| crystal | functional | barrier height Φ<sub>Bn</sub> [eV] |
|---|---|---|
| interface between Nb(110) and Nb<sub>2</sub>O<sub>5</sub>(111) (B-type pentoxide type) | ML-r2SCAN+rVV10 with HSE06 band edges | 0.29 |
| interface between Ag(111) and CaMoO<sub>4</sub>(001) (scheelite type) | ML-r2SCAN+rVV10 with HSE06 band edges | 0.58 |
| interface between Ir(111) and CaF<sub>2</sub>(111) (fluorite type) | ML-r2SCAN+rVV10 with HSE06 band edges | 4.59 |
| Ti(0001) on Sc2Si2O7(111) (thortveitite structure) | ML-r2SCAN+rVV10 with HSE06 band edges | 1.60 |
| interface between Zn(0001) and TiO<sub>2</sub>(101) (rutile structure) | ML-r2SCAN+rVV10 with HSE06 band edges | 0.37 |
| interface between CoAl(110) and YF<sub>3</sub>(010) (β-YF3 type) | ML-r2SCAN+rVV10 with HSE06 band edges | 3.68 |
| interface between Cu(111) and Sr-ended SrHfO<sub>3</sub>(101) (orthorhombic perovskite type) | ML-r2SCAN+rVV10 with HSE06 band edges | 2.64 |
| interface between Os(0001) and Hf-ended SrHfO<sub>3</sub>(101) (orthorhombic perovskite type) | ML-r2SCAN+rVV10 with HSE06 band edges | 2.89 |
| interface between CuAu(101) and CaMoO<sub>4</sub>(112) (scheelite type) | ML-r2SCAN+rVV10 with HSE06 band edges | 0.97 |
| interface between Ti(0001) and Si<sub>2</sub>N<sub>2</sub>O(010) (sinoite type) | ML-r2SCAN+rVV10 with HSE06 band edges | 3.37 |
| Mo(110) on SiC(11−20) (4H structure) | ML-r2SCAN+rVV10 with HSE06 band edges | 1.40 |
| Fe(110) on BeO(11−20) (wurtzite structure) | ML-r2SCAN+rVV10 with HSE06 band edges | 4.96 |
| interface between TiN(001) and Ca-ended CaZrO<sub>3</sub>(010) (orthorhombic perovskite type) | ML-r2SCAN+rVV10 with HSE06 band edges | 0.92 |
| interface between In(101) and Ga<sub>2</sub>O<sub>3</sub>(100) (β-gallia structure) | ML-r2SCAN+rVV10 with HSE06 band edges | 0.29 |
| interface between W(110) and Zr-ended CaZrO<sub>3</sub>(010) (orthorhombic perovskite type) | ML-r2SCAN+rVV10 with HSE06 band edges | 1.89 |
| interface between Au(111) and Mg-ended KMgF<sub>3</sub>(001) (cubic perovskite type) | ML-r2SCAN+rVV10 with HSE06 band edges | 5.48 |
| Ni(111) on KCl(110) (rock salt structure) | ML-r2SCAN+rVV10 with HSE06 band edges | 2.52 |
| interface between Rh(001) and LaPO<sub>4</sub>(001) (monazite type) | ML-r2SCAN+rVV10 with HSE06 band edges | 3.69 |
| interface between Ru(0001) and LaOBr(001) (matlockite type) | ML-r2SCAN+rVV10 with HSE06 band edges | 1.48 |
| interface between Sb(0001) and CaZrO<sub>3</sub>(001) (orthorhombic perovskite type) | ML-r2SCAN+rVV10 with HSE06 band edges | 2.62 |
| interface between V(110) and NaF(110) (rock salt type) | ML-r2SCAN+rVV10 with HSE06 band edges | 1.80 |
| interface between In(101) and MgF<sub>2</sub>(110) (rutile type) | ML-r2SCAN+rVV10 with HSE06 band edges | 2.33 |
| interface between Zn(0001) and MgWO<sub>4</sub>(010) (wolframite type) | ML-r2SCAN+rVV10 with HSE06 band edges | 0.84 |
| Cu3Au(111) on PbWO4(101) (scheelite structure) | ML-r2SCAN+rVV10 with HSE06 band edges | 2.07 |